Values estimated by a neural network for possibly hypothetical materials (not calculations):

When Li7SbO6 in R3 is calculated with ML-r²SCANh, the high-frequency dielectric constant is 2.90. When Mg3CrN4 in C2/m is calculated with ML-r2SCAN, the high-frequency dielectric constant is 6.22. When Rb3Fe2Br9 in P-3m1 is calculated with ML-HSE06, the high-frequency dielectric constant is 3.82. We ran ML-HSE06 on MgSnVF6 in P-31c and found that its high-frequency dielectric constant is 2.51. We ran ML-r²SCAN+U and HSE06 on Na8Fe2O7 in P21/c and found that its high-frequency dielectric constant is 2.86. When Ac4Ti3O12 in I4/mmm is calculated with ML-r2SCAN, the high-frequency dielectric constant ε∞ (r2SCAN) is 5.23. When ThTi3IN5 in Fd-3 is calculated with ML-r2SCAN, the high-frequency dielectric constant is 11.1. When InAsSe3 in R-3 is calculated with ML-r2SCAN, the high-frequency dielectric constant ε∞ (r2SCAN) is 8.9. When scheelite GdTaO4 is calculated with ML-HSE06, on the structure from r²SCAN, the high-frequency dielectric constant is 4.04. We ran ML-r2SCAN on K3B8H23 in P4_2/nmc and found that its high-frequency dielectric constant is 2.33. When NaPt2Se3 in P63mc is calculated with ML-r2SCAN, the high-frequency dielectric constant is 10.5. When Sr2Ca4OF10 in R-3m is calculated with ML-r2SCAN, the high-frequency dielectric constant is 2.28. When AsH4Fe(HCO2)Cl2 in C2/c is calculated with ML-HSE06, the high-frequency dielectric constant is 2.93. We ran ML-r2SCAN on YAgSe2 in P3m1 and found that its high-frequency dielectric constant ε∞ (r2SCAN) is 7.19. We ran ML-r2SCAN on Li4Be(NH2)6 in C2221 and found that its high-frequency dielectric constant is 2.57. We ran ML-HSE06 on HfSnSi4O12 in C2/c and found that its high-frequency dielectric constant is 2.75.